Surrogate-model predictions

the cubic NbO (110)/orthorhombic PtGe2 (101) interface was studied in ML-r2SCAN+rVV10, where its work of separation equals 1.93 J/m2.
Within ML-r2SCAN+rVV10, the cubic YH2 (110)/tetragonal CaHCl (001) interface (remark: this method failed a lab check: work of separation) is found to have a work of separation of 0.47 J/m2.
Fm-3m Li2S(111) on Ibam Ba2ZnBi2(110) was studied in ML-r2SCAN+rVV10, where its work of separation equals 0.45 J/m2.
Within ML-r2SCAN+rVV10, Fm-3m Co(111) on Pm-3m LaPd3(110) is found to have a work of separation of 3.08 J/m2.
the hexagonal AlTi4N3 (0001)/trigonal CaMg2Sb2 (10-11) interface was studied in ML-r2SCAN+rVV10 (remark: this method failed a lab check: work of separation), where its work of separation equals 2.01 J/m2.
the tetragonal Mo3B2 (100)/orthorhombic Ag2BaSnS4 (001) interface was studied in ML-r2SCAN+rVV10 (remark: this method failed a lab check: work of separation), where its work of separation equals 2.34 J/m2.
Within ML-r2SCAN+rVV10, the trigonal ZrSe2 (0001)/cubic CdO (100) interface is found to have a work of separation of 0.5 J/m2.
P42/mnm CrO2(110) on Cmce LaOS(201) was studied in ML-r2SCAN+rVV10 (remark: this method failed a lab check: work of separation), where its work of separation equals 1.27 J/m2.
the cubic Ta (110)/tetragonal CuAlTe2 (110) interface was studied in ML-r2SCAN+rVV10 (remark: this method failed a lab check: work of separation), where its work of separation equals 2.31 J/m2.
the orthorhombic NdScO3 (001)/cubic GaN (110) interface was studied in ML-r2SCAN+rVV10, where its work of separation equals 2.02 J/m2.
the trigonal AgScSe2 (10-14)/tetragonal Sr2ZnN2 (001) interface was studied in ML-r2SCAN+rVV10, where its work of separation equals 1.09 J/m2.
the orthorhombic NbB (010)/cubic TbMg (110) interface was studied in ML-r2SCAN+rVV10, where its work of separation equals 3 J/m2.
P3121 BaZnO2(01-12) on Pm-3m UO3(100) was studied in ML-r2SCAN+rVV10, where its work of separation equals 1.72 J/m2.
Within ML-r2SCAN+rVV10, the tetragonal Sn (101)/tetragonal Rb2CaH4 (001) interface (remark: this method failed a lab check: work of separation) is found to have a work of separation of 0.41 J/m2.
Within ML-r2SCAN+rVV10, the cubic RuSi (100)/cubic YPtSb (100) interface is found to have a work of separation of 2.74 J/m2.
the cubic Cu3Au (111)/rhombohedral La2GeI2 (0001) interface was studied in ML-r2SCAN+rVV10 (remark: this method failed a lab check: work of separation), where its work of separation equals 0.43 J/m2.